amorphous Ge48As19Te26Se7
functional: ML-r2SCAN+rVV10
remark: a learned potential made the glass
formation energy: 0.07 eV/atom

amorphous Fe–Al alloy (68 at.% Fe and 32 at.% Al, density 2.558 g/cm³)
functional: ML-r2SCAN+rVV10
remark: a learned potential made the glass
formation energy: 0.16 eV/atom

amorphous Ga–Co–P alloy (82 at.% Ga, 11 at.% Co and 7 at.% P)
functional: ML-DFT (r2SCAN)
remark: a learned potential made the glass
formation energy: 0.05 eV/atom

a-Hf0.57B0.31Al0.12Ox
functional: ML-r2SCAN+rVV10
remark: a learned potential made the glass
formation energy: -3.34 eV/atom

amorphous Ga59Sr41 oxide
functional: ML-r2SCAN+rVV10
remark: a learned potential made the glass
formation energy: -2.47 eV/atom

amorphous Fe–Zr–Si alloy (76 at.% Fe, 14 at.% Zr and 10 at.% Si)
functional: ML-DFT (r2SCAN)
remark: a learned potential made the glass
formation energy: -0.04 eV/atom

a-C:H (4 at.% H, density 2.924 g/cm³)
functional: ML-r2SCAN+rVV10
remark: a learned potential made the glass
formation energy: 0.57 eV/atom

amorphous Hf69Lu21Sr10 oxide
functional: ML-r2SCAN+rVV10
remark: a learned potential made the glass
formation energy: -3.73 eV/atom

a-Si-Al-O-N (cation ratio Si:Al = 61:39, N/(N+O) = 0.7)
functional: ML-r2SCAN+rVV10
remark: a learned potential made the glass
formation energy: -1.69 eV/atom

amorphous Si61Ge29Y10 oxide
functional: ML-r2SCAN+rVV10
remark: a learned potential made the glass
formation energy: -2.67 eV/atom

amorphous Ti75H25 at 2.332 g/cm³
functional: ML-r2SCAN+rVV10
remark: a learned potential made the glass
formation energy: -0.06 eV/atom

amorphous Cu75Si25
functional: ML-DFT (r2SCAN)
remark: a learned potential made the glass
formation energy: -0.01 eV/atom

a-Zr–P–Se (63 at.% Zr, 8 at.% P and 29 at.% Se)
functional: ML-r2SCAN+rVV10
remark: a learned potential made the glass
formation energy: -1.04 eV/atom

a-Zr-Al-Sr-La-O-N (cation ratio Zr:Al:Sr:La = 56:23:15:6, N/(N+O) = 0.38)
functional: ML-r2SCAN+rVV10
remark: a learned potential made the glass
formation energy: -2.72 eV/atom

a-AlYSiOx (Al:Y:Si = 81:16:3)
functional: ML-r2SCAN+rVV10
remark: a learned potential made the glass
formation energy: -3.33 eV/atom

amorphous Y–W–Mo alloy (66 at.% Y, 22 at.% W and 12 at.% Mo)
functional: ML-DFT (r2SCAN)
remark: a learned potential made the glass
formation energy: 0.32 eV/atom

a-Si-La-Zr-O-N (cation ratio Si:La:Zr = 58:28:14, N/(N+O) = 0.28)
functional: ML-r2SCAN+rVV10
remark: a learned potential made the glass
formation energy: -2.74 eV/atom

a-Mg0.44Ge0.37In0.16Ta0.03Ox
functional: ML-r2SCAN+rVV10
remark: a learned potential made the glass
formation energy: -2.27 eV/atom

a-Si–P (41 at.% Si and 59 at.% P, density 2.826 g/cm³)
functional: ML-r2SCAN+rVV10
remark: a learned potential made the glass
formation energy: 0.14 eV/atom

amorphous As7Si10Sb2Te81
functional: ML-r2SCAN+rVV10
remark: a learned potential made the glass
formation energy: 0.09 eV/atom

a-Ge–Te–Se (18 at.% Ge, 48 at.% Te and 34 at.% Se)
functional: ML-r2SCAN+rVV10
remark: a learned potential made the glass
formation energy: -0.02 eV/atom

amorphous P39As11Te50
functional: ML-r2SCAN+rVV10
remark: a learned potential made the glass
formation energy: 0.17 eV/atom

a-Hf0.74Ba0.12Zr0.08Ta0.06Ox
functional: ML-r2SCAN+rVV10
remark: a learned potential made the glass
formation energy: -3.66 eV/atom

amorphous Al68Mg23Ti9 oxide
functional: ML-r2SCAN+rVV10
remark: a learned potential made the glass
formation energy: -3.18 eV/atom